Estimated by a model fitted to DFT

Formula	Space group	Case	Functional	Remark	Result
4H-SiC	-	Sn dopant on a Si site complexed with a Sn dopant on a C site	ML-predicted HSE06	shallow levels aren't counted	(0/1+) donor level above the valence band 0.92 eV
rhombohedral LaAlO$_{3}$	-	interstitial Sb diffusion, net charge +5	ML-HSE06	-	migration barrier 2.99 eV
HfO2	Pca21	Ta on Hf's site next to Ti on Hf's site	estimated HSE06	shallow levels aren't counted	(4−/3−) transition level above the valence band 5.51 eV
HfZrO4	Pc	Ge on Hf's site next to W on Hf's site, an ordered alloy	ML-HSE06	-	binding energy (energy released on pairing) for neutral defects 0.1 eV
C	Fd-3m	As on C's site next to interstitial Cl	ML-estimated HSE06	-	binding energy (energy released on pairing) for $\mathrm{As_{C}}^{•}$ + $\mathrm{Cl_{i}}^{•}$ → ($\mathrm{As_{C}}$–$\mathrm{Cl_{i}}$)$^{••}$ -1.17 eV
diamond cubic Si	Fd$\bar{3}$m	Cu interstitial complexed with a substitutional Pt dopant	ML-HSE06	-	binding energy (energy released on pairing) for $\mathrm{Pt_{Si}}$′ + $\mathrm{Cu_{i}}^{×}$ → ($\mathrm{Pt_{Si}}$–$\mathrm{Cu_{i}}$)′ 1.05 eV
wurtzite GaN	-	Sb dopant on a Ga site complexed with a K dopant on a Ga site	estimated HSE06	shallow levels aren't counted	(1+/2+) double donor level above the valence band 0.39 eV
ZnTe	F$\bar{4}$3m	Cl interstitial complexed with an Al dopant on a Zn site	ML-predicted HSE06	-	binding energy (energy released on pairing) for Fermi level at the conduction band minimum 0.58 eV